compound & space group & system & method & remark & result \\
\hline
amorphous As-S-Se-Sb (29 at.% S, 26 at.% Se and 12 at.% Sb, balance As) & - & - & ML-DFT-HSE06 & a learned potential made the glass & predicted gap without tail states 2.24 eV \\
BaLuO(BO3) & Pnma & (101) surface, from the bulk band edges & ML-DFT-HSE06 & - & ionization energy 5.98 eV \\
fcc Cu & - & dilute solid solution of manganese & ML-DFT-r2SCAN & - & heat of solution from its element 0.16 eV \\
film of cubic Ta (110) on rhombohedral Bi2Te2Se (0001) & - & - & ML-r2SCAN+rVV10 & this method failed a lab check & work of separation 2.08 J/m² \\
amorphous Fe-Al-B-Cr (16 at.% Al, 15 at.% B and 8 at.% Cr, balance Fe) & - & - & ML-DFT-r2SCAN & a learned potential made the glass & density 6.43 g/cm³ \\
Mg3Ti3KrO2F16 & Pc & - & ML-DFT-r2SCAN & - & hole mass 23.0 m_e \\
InZrSbO6 & P42nm & nitrogen replacing oxygen (NO) & ML-r2SCAN+rVV10 with HSE06 band edges & further charges may be stable & transition level above valence band (0/-1) 2.24 eV \\
hexagonal ZnS (0001)A [4H polytype] contacted by orthorhombic W2C (101) & - & - & ML-r2SCAN+rVV10 with HSE06 band edges & this method failed a lab check & electron barrier 1.54 eV \\
film of Cu (001) on Ti2N (111) & - & - & ML-r2SCAN+rVV10 & this method failed a lab check & work of separation 2.86 J/m² \\
Li15Tb3Ta8W4N32O16 & P-1 & - & ML-DFT-r2SCAN & - & hole mass 2.39 m_e \\
LiYTiO4 & P4/nmm & (001)-oriented surface & ML-DFT-r2SCAN & - & surface energy 0.82 J/m2 \\
film of Pt3Sn (111) on β-silicon nitride-type Si3N4 (0001) & - & - & ML-r2SCAN+rVV10 & this method failed a lab check & work of separation 1.98 J/m² \\
Sb (01-12) contact to single-layer ZrSe2 & - & - & ML-r2SCAN+rVV10 & - & unrelaxed work of separation 0.36 J/m² \\
film of hexagonal Ti2AlC (0001) on cubic TiPtGe (100) & - & - & ML-r2SCAN+rVV10 & this method failed a lab check & work of separation 3.86 J/m² \\
Y3Pd4P & R-3m & (11-23)-oriented surface & ML-r2SCAN+rVV10 & - & surface energy 1.36 J/m2 \\
V6Mo & R-3 & - & ML-DFT-r2SCAN & - & plasma frequency 5.16 eV \\
Al(NO3)2F & Pmn21 & - & ML-DFT-HSE06 & - & predicted band gap 5.47 eV \\
Ag2Sb8TeAu & P63/mmc & - & ML-r2SCAN+rVV10 & - & plasma frequency 4.34 eV \\
cubic ZnS (110) contacted by orthorhombic RuB2 (110) & - & - & ML-r2SCAN+rVV10 with HSE06 band edges & this method failed a lab check & electron barrier 1.12 eV \\
V2C contact on diamond (111) & - & - & ML-DFT-r2SCAN & - & interface energy 3.77 J/m² \\
film of cubic NdSb (100) on tetragonal Sr2TiO4 (001) & - & - & ML-r2SCAN+rVV10 & this method failed a lab check & work of separation 0.74 J/m² \\
PdBi2 contact to single-layer BiOBr & - & - & ML-r2SCAN+rVV10 & - & unrelaxed work of separation 0.28 J/m² \\
Ti3Be on amorphous ZrO2 with 4.5 O/nm² between them & - & - & ML-DFT-r2SCAN & a learned potential made the glass & unrelaxed work of separation 4.09 J/m² \\
CuInTiS3 & Cmcm & - & ML-DFT-r2SCAN & - & predicted band gap 0.14 eV \\